Values estimated by a neural network for materials that may not exist (not calculations):

According to ML-r2SCAN meta-GGA, Bi3TiF13 in P63/mcm, no. 193 (at T = 300 K) has a phonon thermal conductivity of the isotopically pure crystal of 0.9 W/m·K.
At the ML-r2SCAN meta-GGA level, MgGa2 in P6/mmm, no. 191 shows a resistivity ρ at 300 K of 10 micro-ohm cm.
According to ML-r2SCAN meta-GGA, KSrYO3 in Cmcm, no. 63 has a CBM effective mass of 0.5 mₑ.
At the ML model of the bands' velocities (r²SCAN, with PBEsol's spin-orbit correction) level, Mg2Au in I4/mcm shows a r2SCAN plasma frequency of 6.2 eV.
At the ML-r2SCAN meta-GGA level, C6H11AlCl2O(012) in P-1, no. 2 (from the bulk band edges) shows an ionization energy of 6.5 eV.
At the ML-r2SCAN meta-GGA level, non-crystalline B2O3–SiO2–SrO (44.9 mol% B2O3, 40.6 mol% SiO2, 14.5 mol% SrO) (remark: a learned potential made the glass) shows a zero-frequency dielectric constant of 4.8.
At the ML-GW (G0W0@r²SCAN) level, Zr2In2Ag7PS10 in P-4m2, no. 115 shows an estimated E_gap of 1.3 eV.
According to an ML model of the study of adsorption in HSE06+D4 (starting from r²SCAN's structures), PdSbB(100) in P213, no. 198 has an E_ads of OH (HSE06+D4) of -0.5 eV.
According to ML-HSE06+SOC, a zinc selenide/Zn0.5Mg0.5Se heterostructure, strained to InP (001) (remark: this method failed a lab check) has a ΔE_v (ZnSe relative to Zn0.5Mg0.5Se) of 0.5 eV.
At the ML-r2SCAN meta-GGA level, Pd3Sn/3C-SiC (110) shows a specific interface energy γ_i of 1.7 J m-2.
At the ML-r2SCAN meta-GGA level, Sr3ZrTi2O9 in C2/m, no. 12 (temperature: 300) shows an average lattice thermal conductivity κ_L at room temperature without isotope scattering (Boltzmann transport equation, r2SCAN) of 3.2 W/m·K.
At the ML-r2SCAN meta-GGA level, HgB4O7 in Pmn21 shows a CBM effective mass of 0.6 mₑ.
At the ML-r²SCAN+U level, Ca4MnF10 in R-3m (remark: without LO-TO splitting) shows a highest-frequency Γ mode without LO–TO splitting of 422 1/cm.
At the ML-r2SCAN meta-GGA level, MgAl(001) in P4/mmm, no. 123 shows a work function φ of 3.9 eV.
At the ML-r²SCAN+rVV10 level, amorphous Sb50Al21La21B8 oxide (remark: a learned potential made the glass) shows an energy of formation of -2.4 eV per atom.
At the ML-r²SCAN+rVV10 level, Rb3Zn5Se5(010) in C2221, no. 20 shows a work function φ of 2.4 eV.
At the ML-r2SCAN meta-GGA level, the Mg_Cu + Cu_Mg antisite pair in CuMg2F6 in Cmce, no. 64 (charge: 0) shows a formation energy of a close antisite pair of 0.5 eV.
According to ML-r²SCAN+U, the (11-20) surface of Rb3Ga(OH)6 in R-3c (from the bulk band edges) has an ionization energy of 4.5 eV.
At the ML-r2SCAN meta-GGA level, the neutral V_{Ca} defect in CaCd4O5 in P-6m2, no. 187 (under calcium-rich conditions) shows a ΔE_f of 9.2 eV.
According to ML-r2SCAN meta-GGA, La2Y4Se6O3(20-21) in P-62m, no. 189 has a surface energy per unit area of 0.7 J m-2.
According to ML-r2SCAN meta-GGA, NiZr4Te8(0001) in P-3m1, no. 164 has a work function φ of 4.8 eV.
At the ML-r²SCAN+rVV10 level, the neutral V_{Y} defect in Sr2YGaSe5 in Cmc21, no. 36 (under yttrium-rich conditions) shows a ΔE_f of 8.4 eV.
At the ML-r²SCAN+rVV10 level, tetragonal Ba3In2O6 (001) on top of orthorhombic disilicon dinitride oxide (010) (remark: this method failed a lab check) shows a work of separation of 2.1 J m-2.
At the ML-r²SCAN+rVV10 level, In2GaN3 in Cmc21 shows an average lattice thermal conductivity κ_L at room temperature without isotope scattering (Boltzmann transport equation, r2SCAN) of 61 W/m·K.